Ag6O9S2 (Fm-3m)
functional: ML-r²SCAN
electronic permittivity by r2SCAN: 4.2

FrSiP2O7F (R3m)
functional: ML-r²SCAN
electronic permittivity: 2.5

TiAc2N3H (Immm)
functional: ML-HSE06
electronic permittivity: 9

TiGaCeBaO6 (P4/nmm)
functional: ML-PBE0
electronic permittivity: 4.6